A fitted model's guesses for real and hypothetical materials (not first-principles results).

Al3In3Bi2As2O17 (space group P63/mmc) / ML-r²SCAN / electronic permittivity 4.19
Pb2HfMnO6 (space group I4mm), Pb(i) migration, ion charge: 2, path: the easiest / ML-r2SCAN on a learned potential's paths / migration barrier 0.11 eV
Ho5In2Te2 (space group Cmce), (111) facet / ML-r²SCAN / work function 3.25 eV
junction between In0.0625Al0.875Ga0.0625As and InAs0.6875P0.3125 (substrate: In0.375Al0.625As(001)) / ML-HSE06 + SOC (remark: this method failed a lab check) / hole barrier from the first layer into the second -0.41 eV
BaYCuO3 (space group P21/m), (001) facet / ML-r²SCAN / surface energy 0.69 J/m2
amorphous Ti0.6Al0.4O1.8 deposited on In2AsP / ML-r2SCAN with hybrid band edges (remark: a learned potential made the glass; this method failed a lab check) / electron barrier 1.96 eV
junction between Al0.3125Ga0.6875As0.5P0.5 and AlAs (substrate: InP(001)) / ML-HSE06 + SOC (remark: this method failed a lab check) / electron barrier from the first layer into the second 0.05 eV
Mg2Ge(110) on top of Y3Al5O12(110) / ML-r2SCAN+rVV10 (remark: this method failed a lab check) / work of separation 1.78 J/m²
W4NbIn4P4 (space group I4/m), (231) facet / ML-RPBE / adsorption energy of H by RPBE -0.37 eV
Ca2Au3GaGe4 (space group P-4m2), Ca vacancy (Vac(Ca)) diffusion, path: the easiest / ML-r2SCAN on a learned potential's paths / migration barrier 1.88 eV
Ti5CS4 (space group R-3m), (0001) facet / ML-r2SCAN+rVV10 / surface energy 1.56 J/m2
Ba3CaGe2O8 (space group P-3m1) / ML-r²SCAN / shear modulus 43.7 GPa
ScZr5N8 (space group C2/m), neutral N vacancy defect, N-rich / ML-r²SCAN / formation energy -0.65 eV
I-42m Zr3GeO8(101) on Pbcn MgNb2O6(100) / ML-r2SCAN+rVV10 with HSE06 band edges / valence offset (film less substrate) 0.60 eV
InGaAs2(001) contacted by YPt2 / ML-r²SCAN / interface energy 0.34 J/m²
a-Ti0.47La0.23Nb0.15Al0.15O1.89 / ML-r2SCAN+rVV10 (remark: a learned potential made the glass) / density 4.66 g/cm³
C2H12GaN2O11P3 (space group Cc) / ML-HSE / predicted band gap 7.09 eV
amorphous Zr50Si37Al13 oxynitride with 40% N / ML-r2SCAN+rVV10 (remark: a learned potential made the glass) / Young's modulus 143 GPa
dicalcium diborate (space group P21/c) / ML-evGW0 / predicted band gap 8.39 eV
a-Si0.5Sr0.44Sc0.06O1.53 / an ML model of a learned potential / density 3.49 g/cm³
TiO2(100) [P42/mnm]/ScBO3(10-11) heterojunction / ML-r2SCAN+rVV10 with HSE06 band edges / valence offset (film less substrate) 0.28 eV
bilayer SnAs2S4 / ML-r2SCAN+rVV10 (remark: this method failed a lab check) / work of separation 0.297 J/m²
Ru3Ge (space group Pnma) / ML-r²SCAN / plasma energy in r2SCAN 3.06 eV
Zr2Se2S (space group Fddd), (311) facet / ML-r²SCAN / work function 4.03 eV
CaGe on InAs(001) / ML-r²SCAN / interface energy -0.43 J/m²
ML GeSe supported on PdTe2 / ML-r2SCAN+rVV10 / unrelaxed work of separation 0.39 J/m²
lanthanum zinc titanate (space group P21/c), substitutional Tm impurity at the Zn site / ML-r2SCAN with HSE06 band edges (remark: further charges may be stable; 4f levels left out) / transition level above valence band (+1/0) 4.03 eV
junction between Al0.6875Ga0.3125Sb and AlAs0.25Sb0.75 (substrate: GaSb(001)) / ML-HSE06 + SOC (remark: this method failed a lab check) / electron barrier from the first layer into the second -0.18 eV
Hf4C3 (space group C2/m), (20-1) facet / ML-LDA / work function 4.12 eV
BaTa2S4 (space group Pbcm) / ML-HSE06+D3 / predicted band gap 0.98 eV
Be2SSe (space group Pna21), (320) facet / ML-r²SCAN / ionization potential 6.50 eV
a-B0.47Ti0.45Nb0.08O1.8 / ML-r2SCAN with HSE06's shift (remark: a learned potential made the glass; this method failed a lab check) / predicted Tauc gap 4.24 eV